Estimates for ideal, clean interfaces

Calculations on a film of orthorhombic RuB₂(001) on TiSi₂(001) (Fddd) with ML-predicted r2SCAN+rVV10 yield a work of separation of 3.97 J/m².
Calculations on an Au(111)/Ti₅Si₃(10−10) stack with ML-predicted r2SCAN+rVV10 (remark: this method has passed no lab check, and failed one on pairs that react) yield a work of separation of 2.97 J/m².
Calculations on a film of oP₁₀-CrB₄(100) on orthorhombic PtSi(100) with ML-predicted r2SCAN+rVV10 yield a work of separation of 3.75 J/m².
Calculations on a film of bcc Nb(100) on rock-salt TbAs(100) with ML-predicted r2SCAN+rVV10 yield a work of separation of 2.4 J/m².
With ML-predicted r2SCAN+rVV10, we obtain for P4/mcc NbTe4(100) on I41md NbP(001) a work of separation of 2.25 J/m².
With ML-predicted r2SCAN+rVV10, we obtain for a film of WC-type MoP(0001) on hexagonal YB₂(10-10) a work of separation of 6.55 J/m².
Calculations on a film of orthorhombic CaAg(111) on hcp Os(0001) with ML-predicted r2SCAN+rVV10 yield a work of separation of 2.92 J/m².
Calculations on a film of cubic Ti₂C(100) on spinel ZnRh₂O₄(100) with ML-predicted r2SCAN+rVV10 (remark: this method failed a lab check: work of separation) yield a work of separation of 6.46 J/m².